Machine-learned estimates follow: all values approximate what the named method would give, and none is a calculation or measurement. Some random noise has been added.

With ML-predicted HSE06, the binding energy Eb (neutral defects, positive means attraction) for a defect pair of an arsenic dopant on a germanium site and a vanadium dopant on a germanium site in zincblende SiGe (alloy in an ordered configuration) is about 0.9 eV.
ML-predicted r²SCAN | an interface between NiSi2 (fluorite type) and Si(110) containing an interstitial carbon atom (remark: an idealized interface) | segregation energy (energy change on moving the dopant from inside the semiconductor to its most stable interface site) | about -1.8 eV
The ML-predicted r²SCAN+rVV10 data give the relaxed adhesion energy (work per area to split the interface, minimized over which surface keeps the impurity) for Pd(001) in contact with RuO2(110) across an interface containing 9.2e14 atoms/cm² of carbon (remark: this method has passed no lab check, and failed one on pairs that react) as 2.1 J/m^2.
The segregation energy (dopant energy at the best interface site minus that inside the semiconductor) obtained with ML-predicted r²SCAN for carbon substituting for Ge at the interface that Ge(100) forms with FeGe (FeSi type) (remark: an idealized interface) is -0.93 eV.
The table lists the ML-predicted HSE06 total cluster binding energy for a dopant-vacancy complex of composition PGa2V in diamond cubic Si (remark: all defects neutral) as about 4.08 eV.
In the case of the Se-O pair (Se_O–O_i) in cubic Sc2O3 (Ia-3), the binding energy (positive if they attract) (between neutral defects) from ML-predicted HSE06 is 1.4 eV.
If ML-predicted r²SCAN is used for interstitial niobium at the buried interface of RhSi-covered Si(110) (remark: an idealized interface), the resulting best-site segregation energy (interface minus semiconductor interior) is about -1.8 eV.
The interfacial work of separation (both surfaces relaxed, impurity retained by the one that binds it more strongly) obtained with ML-predicted r²SCAN for Tl(0001)/PtCoO2(11-20) with 6.9 chlorine atoms per square nanometre between film and substrate (remark: not checked against measurements) is 0.5 J/m^2.
Applied to an extra copper atom between lattice sites at the boundary between Si(100) and a film of NbB (remark: an idealized interface), ML-predicted r²SCAN gives the minimum segregation energy (interface minus semiconductor interior, at the most favourable site) as -1.6 eV.
The ML-predicted r²SCAN segregation energy (dopant energy at the best interface site minus that inside the semiconductor) for sulfur on a host lattice site at the interface of Ge(111) with an overlayer of CuSe2 (relaxed from COD 4105298) (remark: an idealized interface) is about -1.5 eV.
The ML-predicted HSE06 prediction for the binding energy of the complex (neutral pair from neutral constituents, > 0 is attractive) of As incorporated on the P sublattice neighboring F at an interstitial site (As_P–Fᵢ) in zinc-blende InP (F4̄3m, cubic) is 0.9 eV.
We report the ML-predicted r²SCAN segregation energy (energy change on moving the dopant from inside the semiconductor to its most stable interface site) for the Al_Si substitutional defect at the plane of contact between Pt3Sn and Si(100) (remark: an idealized interface) as about -1.98 eV.
In the case of a complex of Ge-site H and Ge-site Hf in zinc-blende Si$_{0.5}$Ge$_{0.5}$ (chemically ordered alloy), the binding energy (positive if they attract) (between neutral defects) from ML-predicted HSE06 is 2.2 eV.
The ML-predicted r²SCAN+rVV10 value of the work of separation (relaxed, with the impurity staying on whichever surface gives the lower energy) for an interface holding 2.9e14 atoms/cm² of hydrogen between In(101) and TaN-terminated Ta2N(-12-11) (remark: this method has passed no lab check, and failed one on pairs that react) is 2.0 J/m^2.
ML-predicted r²SCAN+rVV10 predicts the relaxed separation energy per unit area for Zn(0001) in contact with C49-structured TiSi2(001) across an interface containing chromium impurities at 5.6e14 cm⁻² (remark: this method has passed no lab check, and failed one on pairs that react) to be 2.4 J/m^2.
For the (Ta_{i} + Ru_{i}) complex in ZnO, ML-predicted HSE06 gives the binding energy (positive if they attract) (between neutral defects) as 2.06 eV.
